Output of a DFT surrogate for real and hypothetical materials.

We ran ML-DFT-r2SCAN on amorphous Si53B47 oxynitride with 11% N (remark: a learned potential made the glass) and found that its static k value is 3.87.
When Sr2RhGa (Fm-3m) is calculated with ML-DFT-r2SCAN, the estimated energy gap is 0.00 eV.
When CoIrSb4C6O6F26 (P1) is calculated with ML-DFT-HSE06, the estimated energy gap is 3.75 eV.
We ran ML-r2SCAN, quasi-harmonic to first order on Sc2CuN (Cmcm) and found that its mean linear thermal expansion coefficient at 300 K from r2SCAN is 10.5 ×10⁻⁶ K⁻¹.